LaCeSmTl3S6 (space group C2/m)
functional: ML-r2SCAN+rVV10
hole mass: 29.5 m_e

Ba2In2Se5(100) surface (space group Pbca)
functional: ML-r2SCAN+rVV10
ionization potential: 5.05 eV